monoclinic NaO₈Ta₃ (C2/c), V_Na migration, ion charge: 1, path: the easiest by ML-HSE06 on a learned potential's paths → migration barrier E_m 1.47 eV